{"compound": "cubic ScS (100)/rhombohedral RbDyO₂ (101̄1)", "method": "ML-r2SCAN+rVV10 with HSE06 band edges", "remark": "this method failed a lab check; 4f levels left out", "p-SBH [eV]": 4.27}
{"compound": "body-centered tetragonal In (101)/tetragonal Ca₃BN₃ (110)", "method": "ML-r2SCAN+rVV10 with HSE06 band edges", "remark": "this method failed a lab check", "p-SBH [eV]": 1.00}
{"compound": "tetragonal WSi₂ (001)/rock-salt CdO (100)", "method": "ML-r2SCAN+rVV10 with HSE06 band edges", "remark": "this method failed a lab check", "p-SBH [eV]": 2.04}
{"compound": "bcc Nb (110)/rhombohedral MgB₉N (0001)", "method": "ML-r2SCAN+rVV10 with HSE06 band edges", "remark": "this method failed a lab check", "p-SBH [eV]": 1.43}
{"compound": "cubic Fe (100)/orthorhombic KNbO₃ (100), fit 2", "method": "ML-r2SCAN+rVV10 with HSE06 band edges", "remark": "this method failed a lab check", "p-SBH [eV]": 3.23}
{"compound": "R32 Ni3Se2(10-11) on P21/c ZrO2(11-1)", "method": "ML-r2SCAN+rVV10 with HSE06 band edges", "remark": "this method failed a lab check", "p-SBH [eV]": 3.44}
{"compound": "CsCl-type PrHg (110)/trigonal La₂O₃ (0001)", "method": "ML-r2SCAN+rVV10 with HSE06 band edges", "remark": "this method failed a lab check; 4f levels left out", "p-SBH [eV]": 4.08}
{"compound": "I41md NbAs(103) on Pnma YAlO3(001)", "method": "ML-r2SCAN+rVV10 with HSE06 band edges", "remark": "this method failed a lab check", "p-SBH [eV]": 3.81}
{"compound": "rhombohedral Bi₄Se₃ (0001)/tetragonal MgF₂ (101), fit 4", "method": "ML-r2SCAN+rVV10 with HSE06 band edges", "remark": "this method failed a lab check", "p-SBH [eV]": 6.34}
{"compound": "hexagonal PtSn (101̄0)/cubic C (100), fit 3", "method": "ML-r2SCAN+rVV10 with HSE06 band edges", "remark": "this method failed a lab check", "p-SBH [eV]": 0.93}
{"compound": "cubic Fe (110)/tetragonal AlInP₂ (100) [zincblende (110)]", "method": "ML-r2SCAN+rVV10 with HSE06 band edges", "remark": "this method failed a lab check", "p-SBH [eV]": 1.43}
{"compound": "tetragonal TiSb₂ (110)/trigonal TiS₂ (0001)", "method": "ML-r2SCAN+rVV10 with HSE06 band edges", "remark": "this method failed a lab check", "p-SBH [eV]": 0.33}
{"compound": "fcc Au (100)/cubic PbSe (100)", "method": "ML-r2SCAN+rVV10 with HSE06 band edges", "remark": "this method failed a lab check", "p-SBH [eV]": 0.33}
{"compound": "cubic HfC (100)/orthorhombic ScAlN₂ (010) [wurtzite (10-10)]", "method": "ML-r2SCAN+rVV10 with HSE06 band edges", "remark": "this method failed a lab check", "p-SBH [eV]": 1.76}
{"compound": "Fm-3m Al(111) on Cmcm Ca3VN3(010)", "method": "ML-r2SCAN+rVV10 with HSE06 band edges", "remark": "this method failed a lab check", "p-SBH [eV]": 1.25}
{"compound": "rhombohedral As (0001)/cubic RuS₂ (100)", "method": "ML-r2SCAN+rVV10 with HSE06 band edges", "remark": "this method failed a lab check", "p-SBH [eV]": 1.45}
{"compound": "hexagonal WC (112̄0)/rhombohedral CsICl₂ (123̄2)", "method": "ML-r2SCAN+rVV10 with HSE06 band edges", "remark": "this method failed a lab check", "p-SBH [eV]": 1.41}
{"compound": "Pm-3m YZn(100) on R-3 CaPdF6(12-32)", "method": "ML-r2SCAN+rVV10 with HSE06 band edges", "remark": "this method failed a lab check", "p-SBH [eV]": 3.60}
{"compound": "trigonal Sb₂Te (0001)/hexagonal perovskite Ba₅Ta₄O₁₅ (0001)", "method": "ML-r2SCAN+rVV10 with HSE06 band edges", "remark": "this method failed a lab check", "p-SBH [eV]": 2.02}
{"compound": "P4/mmm TiAlN2(001) [rock salt (100)] on Fm-3m NaCl(110)", "method": "ML-r2SCAN+rVV10 with HSE06 band edges", "remark": "this method failed a lab check", "p-SBH [eV]": 5.94}
{"compound": "fcc Cu (100)/hexagonal MgTe (101̄0)", "method": "ML-r2SCAN+rVV10 with HSE06 band edges", "remark": "this method failed a lab check", "p-SBH [eV]": 1.66}
{"compound": "face-centered cubic Ag (111)/rhombohedral Y₆WO₁₂ (101̄1)", "method": "ML-r2SCAN+rVV10 with HSE06 band edges", "remark": "this method failed a lab check", "p-SBH [eV]": 3.53}
{"compound": "body-centered tetragonal In (101)/cubic ScN (100)", "method": "ML-r2SCAN+rVV10 with HSE06 band edges", "remark": "this method failed a lab check", "p-SBH [eV]": 1.00}
{"compound": "P-3m1 PtTe2(0001) on Pa-3 ZnSe2(100)", "method": "ML-r2SCAN+rVV10 with HSE06 band edges", "remark": "this method failed a lab check", "p-SBH [eV]": 0.67}
{"compound": "P4/mmm BaNb4O6(001) on P63/m Si3N4(10-10)", "method": "ML-r2SCAN+rVV10 with HSE06 band edges", "remark": "this method failed a lab check", "p-SBH [eV]": 2.25}
{"compound": "hexagonal Hf (0001)/orthorhombic MgSiN₂ (100)", "method": "ML-r2SCAN+rVV10 with HSE06 band edges", "remark": "this method failed a lab check", "p-SBH [eV]": 3.18}
{"compound": "α-Al (100)/trigonal TiS₂ (0001)", "method": "ML-r2SCAN+rVV10 with HSE06 band edges", "remark": "this method failed a lab check", "p-SBH [eV]": 0.32}
{"compound": "cubic ZrC (100)/orthorhombic PdP₂O₆ (010), fit 2", "method": "ML-r2SCAN+rVV10 with HSE06 band edges", "remark": "this method failed a lab check", "p-SBH [eV]": 2.27}
{"compound": "monoclinic TaAs₂ (201̄)/cubic MgAl₂O₄ (100), fit 3", "method": "ML-r2SCAN+rVV10 with HSE06 band edges", "remark": "this method failed a lab check", "p-SBH [eV]": 4.36}
{"compound": "orthorhombic Y₃Ge₄ (001)/tetragonal AlGaAs₂ (112) [zincblende (110)]", "method": "ML-r2SCAN+rVV10 with HSE06 band edges", "remark": "this method failed a lab check", "p-SBH [eV]": 0.81}
{"compound": "face-centered cubic Ag (100)/cubic Th₃P₄ (100)", "method": "ML-r2SCAN+rVV10 with HSE06 band edges", "remark": "this method failed a lab check", "p-SBH [eV]": 0.67}
{"compound": "I41/amd Mo2N(001) on F-43m BeS(110)", "method": "ML-r2SCAN+rVV10 with HSE06 band edges", "remark": "this method failed a lab check", "p-SBH [eV]": 2.57}